Estimated by a model fitted to DFT

| Formula | Functional | Remark | Work of separation [J m-2] |
|---|---|---|---|
| PdCu₃(100)/Bi₂Te₃(0001) interface | ML-predicted r²SCAN+rVV10 | this method failed a lab check: work of separation | 1.3 |
| Mo₂B(001)/Cu₂CdSnS₄(001) interface | ML-predicted r²SCAN+rVV10 | this method failed a lab check: work of separation | 3.2 |
| Nb₂AlC(0001)/Nb₃Pt(100) interface | ML-predicted r²SCAN+rVV10 | - | 5.3 |
| Ru(0001) on GaN(11−20) (wurtzite structure) | ML-predicted r²SCAN+rVV10 | this method failed its lab check | 2.5 |
| V₃S(100)/HfRu(110) interface | ML-predicted r²SCAN+rVV10 | - | 3.7 |
| I4/mmm HfH2(101) on P-6m2 ZrTe(10-11) | ML-predicted r²SCAN+rVV10 | - | 2 |
| P63/mmc V2AlC(0001) on I41md NbAs(001) | ML-predicted r²SCAN+rVV10 | - | 4.9 |
| P63/mmc Hf(0001) on R-3c GaF3(0001) | ML-predicted r²SCAN+rVV10 | this method failed a lab check: work of separation | 3.1 |
| Ge(100)/ZnGa₂Se₄(001) interface | ML-predicted r²SCAN+rVV10 | - | 1.5 |
| Pm-3m TmTl(100) on Fm-3m Al(100) | ML-predicted r²SCAN+rVV10 | - | 2.3 |
| TiB₂(10-11)/PdAs₂(110) interface | ML-predicted r²SCAN+rVV10 | - | 2.3 |
| Fm-3m TiC(100) on I4/mcm W5Si3(100) | ML-predicted r²SCAN+rVV10 | - | 2.2 |
| R-3m Sb(0001) on P213 PdGa(111) | ML-predicted r²SCAN+rVV10 | - | 1.5 |
| R-3m KLaTe2(10-14) on Pnnm InS(010) | ML-predicted r²SCAN+rVV10 | - | 0.6 |
| Fm-3m NaH(100) on Pm-3m RbCaF3(100) | ML-predicted r²SCAN+rVV10 | - | 0.4 |
| F-43m HoAuSn(110) on P213 RuSi(110) | ML-predicted r²SCAN+rVV10 | - | 3.1 |